I5 Te4 U1 (#2)
functional: ML-HSE06
estimated band gap: 1.57 eV

Ba1 Cu2 F12 Fe1 Tl1 (#2)
functional: ML-HSE06
estimated band gap: 3.84 eV